Estimates, from a fitted model

Table. ML-estimated Debye temperature θ_D [kelvin].
SnCu2CaS4 264
Pb2Fe2Ti 218
Ta0.9Hf0.1 246
Fe2.3V0.7Ge 433
Bi2NiSr 184
Nb4.77Te1.2Se2.8 276
Mg7CaRb3 219
Ir2LaAs2 [#139] 265
Ni0.95Pd0.05 445
CuSr2SO6 371
Al2GeMo3 347
RbC 163
Rb3Ca3AlP4 246
TcBi2 157
Ta4Si3Sr16 157
SrRu2Ge0.3As1.7 276
Al13Sn4 [#12] 300
CeGeNi4 335
ZrBe1.9F0.1 [#227] 549
Rh6Mo6C [#227] 440
WO1.59F1.41 301
Os2CeS2 269
Fe2Ni3LiO8 [#227] 487
Ni5CaP3 [#63] 430